Learned estimates of DFT results for materials that may not exist (not calculations):

## NaTaW3O12 (space group C2/c), Ce on Na's site
ML-r2SCAN with HSE06 band edges results
remark: further charges may be stable
transition level above valence band (0/-1): 3.82 eV

## amorphous Sb53Ga47 oxynitride with 36% N
ML-HSE06 results
remark: a learned potential made the glass
predicted gap with tail states: 2.79 eV

## Ca₂Br₃ClF₁₆ (space group P2₁2₁2₁, No. 19), (101) face
ML-r2SCAN+rVV10 results
surface energy: 0.23 J/m2

## K₂PS₃ (space group Cc, No. 9)
ML-r²SCAN results
predicted band gap: 3.23 eV

## MgFeSe₂ (space group I-42d, No. 122), Fe self-interstitial (Feᵢ), at the allowed chemical potentials that minimize its formation energy
ML-r2SCAN+rVV10 with HSE06 band edges results
remark: further charges may be stable
formation energy with Fermi level in mid gap: 2.00 eV

## MgFe₂Cl₈ (space group P3₁, No. 144)
ML-HSE06 results
electronic permittivity: 3.05

## Co₄Cu₃Ge₃Te₁₀O₄ (space group Im-3m, No. 229), neutral Cu vacancy (V_Cu), at the Cu-rich extreme
ML-r²SCAN results
formation energy: 0.49 eV

## trigonal Te(10-10) grown on cubic Rb₂SnCl₆(111)
ML-r2SCAN+rVV10 with HSE06 band edges results
valence offset (film less substrate): 3.22 eV

## interface of KTa₀.₇₅Sb₀.₂₅O₃ with LaAl₀.₅Y₀.₅O₃ grown on SrTiO₃(001)
an ML model of a dielectric-dependent hybrid+SOC results
remark: this method failed a lab check
hole barrier from the first layer into the second: -0.35 eV

## Ba5Rh2Ag (space group I4/mcm)
ML-r²SCAN results
formation energy: -0.22 eV/atom

## CuZn(110) bonded to ZrO₂(110) (polar orthorhombic hafnia structure)
ML-r2SCAN+rVV10 with HSE06 band edges results
electron barrier: 2.05 eV

## In0.1875Ga0.8125Sb/InAs0.75P0.25 on InAs(110)
ML-HSE06+SOC results
remark: this method failed a lab check
hole barrier from the first layer into the second: 0.80 eV